Q: What does ML-r2SCAN give for Mg6RhCu5 in Immm?
A: The estimated band gap is 0.0 eV.

Task: estimate the ML-r²SCAN+rVV10 result for AlInSi8BiAs in P2_1, No. 4.
Answer: estimated band gap 0.6 eV